Calculated results with some random noise added

approximate hybrid DFT (HSE06) gives a magnesium–carbon defect pair (MgAl–CAl) in corundum (aluminium oxide) (remark: C_Al–Mg_Al(-4) has rearranged away from the named sites; the host may rearrange around C_Al–Mg_Al(-4); C_Al–Mg_Al(-4) may not be converged; C_Al–Mg_Al(-5) has rearranged away from the named sites; the host may rearrange around C_Al–Mg_Al(-5); some electrons of C_Al–Mg_Al(-5) may be the host's own; C_Al–Mg_Al(-5) may not be converged) a (5-/4-) thermodynamic transition level above the valence band edge of 8.06 eV. approximate hybrid DFT (HSE06) predicts that S on C's site next to S on C's site in 4H-SiC (space group P63mc) has a (+/2+) thermodynamic transition level above the valence band edge of 3.17 eV. approximate hybrid DFT (HSE06) predicts that a vacancy–lanthanum defect pair (VO–LaHf) in monoclinic hafnium dioxide (space group P21/c) has a (0/+) thermodynamic transition level above the valence band edge of 4.31 eV. approximate hybrid DFT (HSE06) predicts that an aluminum–aluminum defect pair (AlSi–AlSi) in hafnium orthosilicate (HfSiO4) (space group I41/amd) (remark: the host may rearrange around Al_Si–Al_Si(+1)) has a (0/+) thermodynamic transition level above the valence band edge of 0.69 eV. approximate hybrid DFT (HSE06) predicts that a vacancy–aluminum defect pair (VO–AlSi) in zircon (ZrSiO4) has a (0/+) thermodynamic transition level above the valence band edge of 3.78 eV. approximate hybrid DFT (HSE06) gives a zinc–carbon defect pair (ZnGa–CO) in monoclinic gallia a (2-/-) thermodynamic transition level above the valence band edge of 4.11 eV. approximate hybrid DFT (HSE06) predicts that a hydrogen–vacancy defect pair (H_i–V_W) in 2H-tungsten(IV) selenide has a (0/+) thermodynamic transition level above the valence band edge of 0.13 eV. approximate hybrid DFT (HSE06) predicts that an oxygen–oxygen defect pair (ON–ON) in h-boron nitride has a (-/0) thermodynamic transition level above the valence band edge of 5.17 eV. approximate hybrid DFT (HSE06) gives a nitrogen–beryllium defect pair (NP–BeIn) in zinc-blende indium(III) phosphide (space group F-43m) a (-/2+) thermodynamic transition level above the valence band edge of -0.03 eV. approximate hybrid DFT (HSE06) predicts that a hydrogen–fluorine defect pair (H_i–F_S) in 2H-molybdenum(IV) sulfide has a (0/2+) thermodynamic transition level above the valence band edge of 0.08 eV. approximate hybrid DFT (HSE06) gives a magnesium–gallium defect pair (MgHf–GaHf) in hafnium zirconate (HfZrO4) (space group Pc) (ordered alloy) (remark: some electrons of Ga_Hf–Mg_Hf(-5) may be the host's own; Ga_Hf–Mg_Hf(-5) may not be converged; the host may rearrange around Ga_Hf–Mg_Hf(-5)) a (5-/3-) thermodynamic transition level above the valence band edge of 5.4 eV. approximate hybrid DFT (HSE06) predicts that a vacancy–magnesium defect pair (VN–MgSi) in beta-trisilicon tetranitride has a (3-/2-) thermodynamic transition level above the valence band edge of 5.27 eV.